Values estimated by a neural network for known or invented materials (not simulated directly)

Ba24Nb3Al40Ge3 [P-31m], (11-23) surface by ML-RPBE -> RPBE adsorption energy of N -1.23 eV
RhTe2/diamond(111) interface by ML-r2SCAN with HSE06 band edges (remark: this method failed a lab check) -> n-type SBH 4.02 eV
monoclinic GaGe3Ni3Sc [Pm] by ML-r2SCAN -> enthalpy of formation -0.43 eV/atom
cubic Br3Li13N10P4 [Fm-3m] by ML-r2SCAN -> enthalpy of formation -1.09 eV/atom
Mg–Pb–Zr–O–N glass (19 at.% Mg, 18.1 at.% Pb, 9.3 at.% Zr, 49.9 at.% O and 3.8 at.% N) by ML-r2SCAN with HSE06's shift (remark: a learned potential made the glass; this method failed a lab check) -> estimated Tauc gap 3.06 eV
4H-SiC with an a-Sn0.8Ho0.2O1.9 overlayer by ML-r2SCAN with hybrid band edges (remark: a learned potential made the glass; this method failed a lab check; 4f levels left out) -> conduction band offset (Sn0.8Ho0.2O1.9 relative to 4H-SiC) -1.71 eV
YB12/F-terminated diamond(100) interface by ML-r2SCAN -> areal energy density of the interface -1.95 J/m^2
Ca-terminated CaTiO3(010)–Al(111) interface by ML-r2SCAN+rVV10 (remark: this method failed a lab check) -> separation work 1.09 J/m^2
ScZrPd6 [P63/mmc], (21-30) surface by ML-r2SCAN -> surface energy γ 1.92 J/m^2
TbMg(111) (Pm-3m)/Cu(111) (Fm-3m) junction by ML-r2SCAN+rVV10 (remark: this method failed a lab check) -> ideal work of separation (W_sep) 2.64 J/m^2
CuTe(001) (Pmmn)/Pd3P2S8(0001) (P-3m1) junction by ML-r2SCAN+rVV10 (remark: this method failed a lab check) -> ideal work of separation (W_sep) 0.15 J/m^2
triclinic CaCd12Li4Se6Te9 [P-1] by ML-r2SCAN+rVV10 -> enthalpy of formation -0.80 eV/atom
rhombohedral Al2Cd3GaSb3Se3 [R-3m], carriers: electrons by ML-HSE06 with spin-orbit coupling where it matters, over all directions -> electron effective mass m* 0.118 m0
double-layer CuSe by ML-r2SCAN+rVV10 (remark: this method failed a lab check) -> work of adhesion (Wad) 0.374 J/m^2
orthorhombic BiLa3Se7 [Cmcm], (001)-oriented surface by ML-r2SCAN -> ionization potential 5.28 eV
a-SiO2/a-HfO2 interface with P–Nb oxide interlayer (cation ratio 50:50) by ML-r2SCAN (remark: a learned potential made the glass; this method failed a lab check; the HfO2 is largely crystalline) -> shift in threshold voltage -0.392 V
tetragonal Al2Ba2NSc2 [I41/amd] by ML-r2SCAN -> enthalpy of formation -0.66 eV/atom
Zn3SiNb4 [Pmn21], (210) surface by ML-r2SCAN -> work function Φ 4.30 eV
crystalline HfAlN2 on amorphous HfO2 with 7 O/nm² between them by ML-r2SCAN (remark: a learned potential made the glass; this method failed a lab check) -> effective work function (EWF) 4.34 eV
Ti5Ge3 on GaSb(001) by ML-r2SCAN -> areal energy density of the interface 0.82 J/m^2
Be39C2N4 [Cmcm], (170) surface by ML-r2SCAN -> work function Φ 4.18 eV
rhombohedral Co11Ge5Mo4 [R-3m], (0001)-oriented surface by ML-r2SCAN -> N adsorption energy (r2SCAN) -0.65 eV
monoclinic Nb3O20Rb4TiU4 [C2/c] by ML-r2SCAN+U -> estimated energy band gap 0.56 eV
Rh2Ge/Si(111) interface by ML-r2SCAN -> areal energy density of the interface -0.66 J/m^2
orthorhombic RbCl (rubidium chloride) [Cmcm], (150)-oriented surface by ML-r2SCAN+rVV10 -> ionization potential 6.12 eV
tetragonal Be4CuO5 [P42/mmc], (101)-oriented surface by ML-r2SCAN -> r2SCAN-calculated adsorption energy E_ads for H2O -1.27 eV
monoclinic Bi10Cs5O32VW4 [C2/c], bismuth on the cesium site (Bi_Cs) by ML-r2SCAN with HSE06 band edges (remark: further charges may be stable) -> (+/0) donor level above the valence band 3.13 eV
orthorhombic CdH2 [Pbcn] by ML-HSE06 -> enthalpy of formation 0.20 eV/atom
Pd [Fm-3m], dilute Ta solute by ML-r2SCAN -> solution energy relative to the elemental solute -2.93 eV
cubic Li2OSc2 [Fd-3m] by ML-HSE06 -> estimated energy band gap 0.00 eV
Si13.4Sc10.8Y9.7Al3.4O62.7 glass by ML-r2SCAN (remark: a learned potential made the glass) -> energy of formation (E_form) -3.39 eV/atom
Al25.1Sr12.8K7.8O54.3 glass by ML-r2SCAN with HSE06's shift (remark: a learned potential made the glass; this method failed a lab check) -> estimated Tauc gap 4.86 eV